Machine-learning estimates, not calculations

When Pd on the C site next to Ge on the C site (PdC–GeC) in 4H-SiC is calculated with ML-estimated hybrid DFT (HSE06), the pairing energy for Ge<sub>C</sub><sup>0</sup> + Pd<sub>C</sub><sup>0</sup> ⇌ (Ge<sub>C</sub>–Pd<sub>C</sub>)<sup>0</sup> (energy released on pairing) is 0.16 eV.
We ran estimated hybrid DFT (HSE06) on O on Zr's site next to interstitial C in monoclinic ZrO2 (P21/c) and found that its pairing energy for O<sub>Zr</sub><sup>-2</sup> + C<sub>i</sub><sup>-2</sup> ⇌ (O<sub>Zr</sub>–C<sub>i</sub>)<sup>-4</sup> (energy released on pairing) is 2.19 eV.
When N on the O site next to B on the Hf site (NO–BHf) in HfO<sub>2</sub> (Pca2<sub>1</sub>, No. 29) is calculated with surrogate hybrid DFT (HSE06), the pairing energy for neutral pair from neutral constituents (energy released on pairing) is 2.21 eV.
We ran surrogate hybrid DFT (HSE06) on a Si self-interstitial next to Na at an interstitial site (Si<sub>i</sub>–Na<sub>i</sub>) in Si and found that its pairing energy for Na<sub>i</sub><sup>+1</sup> + Si<sub>i</sub><sup>-1</sup> ⇌ (Na<sub>i</sub>–Si<sub>i</sub>)<sup>0</sup> (energy released on pairing) is 1.01 eV.
When F at an interstitial site next to Ge on the Al site (F<sub>i</sub>–Ge<sub>Al</sub>) in corundum (Al<sub>2</sub>O<sub>3</sub>) is calculated with ML-estimated hybrid DFT (HSE06), the pairing energy for neutral pair from neutral constituents (energy released on pairing) is 4.66 eV.